1. InxGa1−xP (x = 0.875)/In0.375Al0.625As0.4375P0.5625 interface, (001) orientation, at the in-plane lattice constant of GaAs0.0625P0.9375: ML-HSE06 with spin–orbit coupling (remark: this method failed a lab check) electron barrier from the first layer into the second 0.02 eV
2. AlAs1−xPx (x = 0.1875)/GaAs1−xSbx (x = 0.3125) interface, (001) orientation, at the in-plane lattice constant of Al0.75Ga0.25Sb: ML-HSE06 with spin–orbit coupling (remark: this method failed a lab check) electron barrier from the first layer into the second -0.32 eV
3. ZnS0.6875Te0.3125/AlAs0.8125P0.125Sb0.0625 on GaAs(110): ML-HSE06 with spin–orbit coupling (remark: this method failed a lab check) electron barrier from the first layer into the second 0.11 eV
4. germanium/Si1−xGex (x = 0.9375) interface, (110) orientation, at the in-plane lattice constant of Si0.75Ge0.25: ML-HSE06 with spin–orbit coupling (remark: this method failed a lab check) electron barrier from the first layer into the second -0.01 eV
5. AlxGa1−xAs (x = 0.25)/ZnSe1−xTex (x = 0.625) interface, (001) orientation, at the in-plane lattice constant of AlAs: ML-HSE06 with spin–orbit coupling (remark: this method failed a lab check) electron barrier from the first layer into the second 0.32 eV
6. cadmium selenide/ZnxCd1−xSe (x = 0.0625) interface, (001) orientation, at the in-plane lattice constant of Zn0.125Cd0.875Te: ML-HSE06 with spin–orbit coupling (remark: this method failed a lab check) electron barrier from the first layer into the second 0.01 eV
7. magnesium sulfide/In0.25Al0.4375Ga0.3125As0.25P0.3125Sb0.4375 interface, (110) orientation, at the in-plane lattice constant of GaAs: ML-HSE06 with spin–orbit coupling (remark: this method failed a lab check) electron barrier from the first layer into the second -0.39 eV
8. GaAs1−xPx (x = 0.125)/InxGa1−xP (x = 0.8125) interface, (001) orientation, at the in-plane lattice constant of InP: ML-HSE06 with spin–orbit coupling (remark: this method failed a lab check) electron barrier from the first layer into the second 0.07 eV
9. In0.5Al0.5As0.8125Sb0.1875/Al0.125Ga0.875As on GaAs(001): ML-HSE06 with spin–orbit coupling (remark: this method failed a lab check) electron barrier from the first layer into the second 0.02 eV
10. In0.3125Ga0.6875As0.6875P0.3125/ZnS0.0625Se0.375Te0.5625 interface, (001) orientation, at the in-plane lattice constant of GaAs: ML-HSE06 with spin–orbit coupling (remark: this method failed a lab check) electron barrier from the first layer into the second 0.61 eV
11. gallium arsenide/InxGa1−xAs (x = 0.75) interface, (001) orientation, at the in-plane lattice constant of In0.125Al0.875As: ML-HSE06 with spin–orbit coupling (remark: this method failed a lab check) electron barrier from the first layer into the second -0.48 eV
12. InAs1−xPx (x = 0.375)/In0.1875Al0.8125As0.8125Sb0.1875 interface, (001) orientation, at the in-plane lattice constant of Al0.875Ga0.125Sb: ML-HSE06 with spin–orbit coupling (remark: this method failed a lab check) electron barrier from the first layer into the second 0.82 eV
13. In0.25Ga0.75As/Al0.3125Ga0.6875As0.3125P0.6875 on GaAs(001): ML-HSE06 with spin–orbit coupling (remark: this method failed a lab check) electron barrier from the first layer into the second 0.35 eV
14. ZnxMg1−xS (x = 0.875)/GaAs1−xPx (x = 0.8125) interface, (001) orientation, at the in-plane lattice constant of Zn0.5625Mg0.4375S: ML-HSE06 with spin–orbit coupling (remark: this method failed a lab check) electron barrier from the first layer into the second 0.02 eV
15. In0.8125Al0.125Ga0.0625Sb/InxAl1−xSb (x = 0.75) interface, (110) orientation, at the in-plane lattice constant of InSb: ML-HSE06 with spin–orbit coupling (remark: this method failed a lab check) electron barrier from the first layer into the second 0.14 eV
16. gallium arsenide/MgS1−xSex (x = 0.125) interface, (001) orientation, at the in-plane lattice constant of AlP: ML-HSE06 with spin–orbit coupling (remark: this method failed a lab check) electron barrier from the first layer into the second 0.18 eV
17. ZnO/Mg0.125Cd0.25Zn0.625O on AlN(0001): ML-HSE06 with spin–orbit coupling (remark: this method failed a lab check) electron barrier from the first layer into the second -0.42 eV
18. InxGa1−xAs (x = 0.5)/In0.6875Al0.3125As0.0625P0.9375 interface, (001) orientation, at the in-plane lattice constant of InP: ML-HSE06 with spin–orbit coupling (remark: this method failed a lab check) electron barrier from the first layer into the second 0.67 eV
19. InxGa1−xSb (x = 0.1875)/In0.25Al0.75As0.3125Sb0.6875 interface, (001) orientation, at the in-plane lattice constant of In0.75Al0.25As: ML-HSE06 with spin–orbit coupling (remark: this method failed a lab check) electron barrier from the first layer into the second 0.32 eV
20. In0.125Ga0.875P/GaAs0.4375P0.5625 on GaAs(001): ML-HSE06 with spin–orbit coupling (remark: this method failed a lab check) electron barrier from the first layer into the second 0.12 eV
21. In0.125Al0.8125Ga0.0625As0.6875P0.3125/In0.5625Al0.4375As on GaAs(001): ML-HSE06 with spin–orbit coupling (remark: this method failed a lab check) electron barrier from the first layer into the second -0.09 eV
22. In0.6875Al0.3125As0.75Sb0.25/gallium antimonide interface, (001) orientation, at the in-plane lattice constant of InAs: ML-HSE06 with spin–orbit coupling (remark: this method failed a lab check) electron barrier from the first layer into the second 0.48 eV
23. In0.1875Al0.6875Ga0.125As/In0.75Ga0.25As on InAs(110): ML-HSE06 with spin–orbit coupling (remark: this method failed a lab check) electron barrier from the first layer into the second -0.68 eV
24. indium phosphide/GaAs1−xSbx (x = 0.5625) interface, (110) orientation, at the in-plane lattice constant of Hg0.0625Zn0.9375S: ML-HSE06 with spin–orbit coupling (remark: this method failed a lab check) electron barrier from the first layer into the second 0.23 eV